Compound	Symmetry	System	Method	Frequency below which heat is carried (90%) [cm-1]
ordered Ba$_{0.25}$Sr$_{0.75}$Te	P4/mmm	at 300 kelvin	ML-r2SCAN+rVV10	89
La$_3$S$_6$Sc	P2$_1$/m	at 300 kelvin	ML-DFT-r2SCAN	118
MnNpO$_3$	Pnma	at 300 kelvin	ML-r2SCAN+U	194
FrNbO$_3$	P2$_1$/c	at 300 kelvin	ML-DFT-r2SCAN	414
Ba2MgZr2F14	R3	at 300 K	ML-DFT-r2SCAN	203
AlHo$_3$O$_6$	Cmc2$_1$	at 300 kelvin	ML-DFT-r2SCAN	160
O$_9$Sr$_3$Ti$_2$Zr	P-3m1	at 300 kelvin	ML-DFT-r2SCAN	343
SSe$_4$Zn$_6$	Cmcm	at 300 kelvin	ML-r2SCAN+rVV10	104
In$_2$NaSbTe$_2$	P4$_1$2$_1$2	at 300 kelvin	ML-r2SCAN+rVV10	66
MgSi5	Cmcm	at 300 K	ML-DFT-r2SCAN	221
AgIn2SbTe2	I-4m2	at 300 K	ML-r2SCAN+rVV10	71
Ag$_2$GeS$_3$TeZn	Cm	at 300 kelvin	ML-r2SCAN+rVV10	111
CoNdS$_3$	Pnma	at 300 kelvin	ML-r2SCAN+U	161
AgLaO$_8$Se$_2$	C2/m	at 300 kelvin	ML-DFT-r2SCAN	235
Cr$_2$KNiO$_{14}$V$_3$	P2$_1$	at 300 kelvin	ML-r2SCAN+U	274
Mg$_2$MnNiS$_4$	I-42m	at 300 kelvin	ML-DFT-r2SCAN	127
Ag$_2$CaS$_4$Si	Cm	at 300 kelvin	ML-DFT-r2SCAN	157
CI$_2$Tm$_2$	R-3m	at 300 kelvin	ML-r2SCAN+rVV10	115
SiS	Cmc21	at 300 K	ML-r2SCAN+rVV10	269
GeNaP	P6$_3$mc	at 300 kelvin	ML-r2SCAN+rVV10	142
BaCu$_7$Na$_3$S$_6$	C2/m	at 300 kelvin	ML-DFT-r2SCAN	98
GeS$_2$Se$_2$Si$_3$	Pm	at 300 kelvin	ML-r2SCAN+rVV10	146
CuNiO$_7$P$_2$	C2	at 300 kelvin	ML-r2SCAN+U	342
Al8Cu6Sn5Se26	I-4m2	at 300 K	ML-r2SCAN+rVV10	59
ordered SrSe$_{0.8}$S$_{0.2}$	I4/mmm	at 300 kelvin	ML-r2SCAN+rVV10	116
H$_6$Li$_4$Pd	R-3c	at 300 kelvin	ML-DFT-r2SCAN	164
Au$_6$Ba$_3$Ni$_2$O$_{21}$Si$_3$	C2/c	at 300 kelvin	ML-r2SCAN+U	156
Ca(HBr2)2	Fddd	at 300 K	ML-DFT-r2SCAN	107
GeO$_4$TiZn	Imma	at 300 kelvin	ML-r2SCAN+U	211
BaSbS	Pnc2	at 300 K	ML-DFT-r2SCAN	83
Br$_4$NbORb	C2	at 300 kelvin	ML-r2SCAN+rVV10	399
Bi$_2$BrO$_4$Yb	P4/mmm	at 300 kelvin	ML-DFT-r2SCAN	291